Within ML-r2SCAN, orthorhombic GdRhIn<sub>2</sub> (space group Cmcm) is found to have an ε″ (interband, 1 eV) of 26.
Within ML-r2SCAN, Sr3Sc4Zn9Rh2 (space group Pmm2) is found to have an ε″ (interband, 1 eV) of 37.
Gd3Ni6Ga2 (space group Im-3m) was studied in ML-r2SCAN, where its ε″ (interband, 1 eV) equals 39.
tetragonal HfZrAu<sub>2</sub>Al<sub>4</sub> (space group P4mm) was studied in ML-r2SCAN, where its ε″ (interband, 1 eV) equals 27.